{"formula": "Er₄Co₅Ge₉B₁₂", "sg": "R3m, No. 160", "xc": "ML-DFT-r2SCAN", "ε2^inter(2 eV)": 19.1}
{"formula": "Ta₂VRu₅C₂", "sg": "P4/mbm, No. 127", "xc": "ML-DFT-r2SCAN", "ε2^inter(2 eV)": 33.0}